Estimates, from a fitted model

For each compound: ML-estimated ion-clamped dielectric constant; ML-estimated Debye temperature [K]
Sr<sub>5</sub>Sb<sub>3</sub>F = 8.0, 229
Zn<sub>2</sub>Si = 15.8, 413
Rb3SmAs2S8 (C2/c) = 4.28, 182
Ba2ScO3Br = 3.90, 297
Li3Sc2B3O9 = 3.01, 642
Al<sub>0.64</sub>In<sub>0.1235</sub>Ga<sub>0.0065</sub>B<sub>0.23</sub>N = 4.40, 795